# Predictions of a model fitted to DFT for real and hypothetical materials

| Crystal | Symmetry | Functional | Remark | Result |
|---|---|---|---|---|
| Zr0.85Lu0.15OxNy glass (N/(N+O) = 0.5) | - | ML-r2SCAN+rVV10 | a learned potential made the glass | modulus of elasticity in tension 144 GPa |
| Sr2SeBr2 | P-3m1 | an ML model of an optimally tuned hybrid with spin-orbit coupling | - | estimated E_gap 5.5 eV |